Machine-learning estimates, not calculations

Formula; Theory; Remark; Ideal work of separation [J/m^2]
TaON(111) deposited on BiCuS2(001); estimated r2SCAN+rVV10; -; 0.8
YbHg(110) deposited on WTe2(001); estimated r2SCAN+rVV10; -; 1.1
MgCu2(111) deposited on RbSmSe2(0001); estimated r2SCAN+rVV10; this method failed a lab check: work of separation; 0.4
W5Si3(100) deposited on RbCaF3(100); estimated r2SCAN+rVV10; this method failed a lab check: work of separation; 0.8
TaN(10-10) (P-62m) deposited on KI(110); estimated r2SCAN+rVV10; this method failed a lab check: work of separation; 0.9
ZrN(100) deposited on Er(0001); estimated r2SCAN+rVV10; -; 2.4
Ti2AlC(0001) deposited on TaSe3(10-1); estimated r2SCAN+rVV10; -; 2.7
Pd7Se2(10-1) deposited on NaAlF4(010); estimated r2SCAN+rVV10; this method failed a lab check: work of separation; 0.4
Ac(111) deposited on 4H SiC(0001)A; estimated r2SCAN+rVV10; this method failed a lab check: work of separation; 3.3
CoSn(10-10) deposited on ε-GaSe(0001); estimated r2SCAN+rVV10; this method failed a lab check: work of separation; 0.6
I4/mmm TiGa3(101) on R-3 Mo3Te4(01-12); estimated r2SCAN+rVV10; -; 1.4
Bi2Ru2O7(111) deposited on HfSe2(0001); estimated r2SCAN+rVV10; this method failed a lab check: work of separation; 0.7
Zr3AlN(001) deposited on AuSn(0001); estimated r2SCAN+rVV10; -; 3
Nb(111) deposited on Th(111); estimated r2SCAN+rVV10; -; 3.1
V(110) deposited on Ni3S2(10-11); estimated r2SCAN+rVV10; -; 4
Pd2Si(0001) deposited on Pb(111); estimated r2SCAN+rVV10; -; 1.9
P4/mbm V3B2(100) on Pm-3m TmMg(100); estimated r2SCAN+rVV10; -; 3.5
YGe(010) deposited on Pb2OClF(111); estimated r2SCAN+rVV10; this method failed a lab check: work of separation; 1.6
WSe2(0001) deposited on Sr4As2O(001); estimated r2SCAN+rVV10; -; 0.5
CuAu(101) deposited on N-terminated MoN(11−20); estimated r2SCAN+rVV10; this method has passed no lab check, and failed one on pairs that react; 1.6
I4/mmm NbGa3(001) on P31c Si3N4(10-10); estimated r2SCAN+rVV10; this method failed a lab check: work of separation; 2.1
CoAl(110) deposited on CaO(110); estimated r2SCAN+rVV10; this method failed a lab check: a work of adhesion's change between two substrates; 1.5
ThN(100) deposited on AlAs(100); estimated r2SCAN+rVV10; this method failed a lab check: work of separation; 1.9
P63/mmc Nb2AlC(10-10) on Im-3m Li(110); estimated r2SCAN+rVV10; -; 1.6
Fd-3m LiGa(110) on F-43m ZrCoBi(110); estimated r2SCAN+rVV10; this method failed a lab check: work of separation; 2.4
YGa2(10-11) deposited on NbAs(103); estimated r2SCAN+rVV10; -; 1.8
CaCO3(0001) deposited on GaF3(0001); estimated r2SCAN+rVV10; -; 1.1
Ni2Si(001) deposited on CaO(100); estimated r2SCAN+rVV10; this method failed a lab check: work of separation; 1
Pm-3m ZrIr3(111) on Cmcm ScGe(010); estimated r2SCAN+rVV10; -; 3.3
CuZn(110) on CaTiO3(001) (orthorhombic perovskite structure); estimated r2SCAN+rVV10; this method failed a lab check: a work of adhesion's change between two substrates; 0.9
cubic GeTe(100) deposited on YF3(010); estimated r2SCAN+rVV10; -; 0.3
TaB2(10-11) deposited on RbI(110); estimated r2SCAN+rVV10; this method failed a lab check: work of separation; 0.5